# Machine-learning estimates (not first-principles results)

Calculations on In0.5625Al0.4375As0.875Sb0.125/AlAs0.375Sb0.625, strained to GaSb (001) with ML-HSE06 + SOC (remark: this method failed a lab check) yield a conduction band offset Ec(AlAs0.375Sb0.625) − Ec(In0.5625Al0.4375As0.875Sb0.125) of 0.63 eV.
With ML-r2SCAN, we obtain for W3O4Cl (P2_1/c) a hole effective mass mh* of 5.3 m0.
Calculations on In3Mn6TeS2N9 (R3) (calculated at 300 K) with ML-r2SCAN+rVV10 yield an isotopically pure κph of 9.4 W/(m K).
Calculations on MoTiMgCa3O9 (Cc) with ML-HSE06 yield a ΔHf of -2.83 eV/atom.
Calculations on Ra2In2Sb3 (C2/m) with ML-HSE06 yield a predicted band-gap energy of 0.00 eV.
Calculations on amorphous Si–La–Ti–O–N (23 at.% Si, 11.7 at.% La, 1.8 at.% Ti, 55.8 at.% O and 7.6 at.% N) with ML-r2SCAN (remark: a learned potential made the glass) yield a per-atom formation energy of -2.97 eV/atom.
Calculations on amorphous Y46Si17P37 with ML-r2SCAN+rVV10 (remark: a learned potential made the glass) yield a density (d) of 4.44 g/cm³.
Calculations on the amorphous Hf0.6Sc0.4O1.8/GaN insulator-semiconductor interface with ML-r2SCAN with hybrid band edges (remark: a learned potential made the glass; this method failed a lab check) yield a conduction-band offset ΔEc (Hf0.6Sc0.4O1.8 relative to GaN) of 1.82 eV.